Predictions of a model fitted to DFT for known or invented materials.

At the ML-r2SCAN+rVV10 level, Cs4Ge11Si12 (space group Pm-3n) shows an enthalpy of formation of -0.05 eV atom⁻¹.